Rough figures, taken from calculations and perturbed at random

| formula | symmetry | system | theory | remark | result |
|---|---|---|---|---|---|
| HfO2 | Pca21 | nearest-neighbour pair of a single H interstitial and the Sr-on-Hf substitution | approximate HSE06 | - | binding energy (attraction positive) for Sr_Hf(-2) + H_i(+1) → Sr_Hf–H_i(-1) 0.37 eV |
| wurtzite GaN | P63mc | C on Ga's site next to Cd on Ga's site | approximate HSE06 | - | binding energy (positive if they attract) (C_Ga(+1) + Cd_Ga(-1) → C_Ga–Cd_Ga(0)) 1 eV |
| α-Al2O3 | - | one Y atom in place of a host Al atom and a vacant O site on neighbouring sites | approximate HSE06 | - | binding energy (positive if they attract) (Fermi level at the conduction band's bottom) 1.77 eV |
| 4H-SiC | P63mc | Si on C's site next to a vacancy of C | approximate HSE06 | Si_C–v_C(-2) can rearrange into a lower defect; Si_C–v_C can rearrange into a lower defect | binding energy of the pair in charge state -2 1.4 eV |
| baddeleyite (ZrO2) | - | Al on Zr's site next to Sr on Zr's site | approximate HSE06 | - | charge-conserving binding energy for Al_Zr(-1) + Sr_Zr(-2) → Al_Zr–Sr_Zr(-3) 0.34 eV |
| ZB GaAs | - | C_As-V_Ga complex | approximate HSE06 | C_As–v_Ga can rearrange into a lower defect; v_Ga can rearrange into a lower defect | energy gain upon C_As(-1) + v_Ga(-1) → C_As–v_Ga(-2) -0.14 eV |
| silicon | - | Pt_Si-S_Si pair | approximate HSE06 | - | E_B (neutral) 1.55 eV |
| β-Ga2O3 | - | Ca substituting for Ga adjacent to Si substituting for Ga | approximate HSE06 | - | binding energy of the +1 complex -0.05 eV |